Surrogate-model predictions

{"compound": "IrSi (011) deposited on BaAu₂O₄ (101)", "method": "ML-r2SCAN+rVV10", "remark": "this method failed a lab check: work of separation", "work of separation [J/m²]": 2.21}
{"compound": "Ca₄Al₆O₁₃ (100) deposited on Mg₃NF₃ (100)", "method": "ML-r2SCAN+rVV10", "work of separation [J/m²]": 1.38}
{"compound": "Fm-3m Co2FeAl(100) on Im-3m Cr(110)", "method": "ML-r2SCAN+rVV10", "work of separation [J/m²]": 4.48}
{"compound": "Sn (110) deposited on Tm₂O₂S (011̄1)", "method": "ML-r2SCAN+rVV10", "remark": "this method failed a lab check: work of separation", "work of separation [J/m²]": 0.8}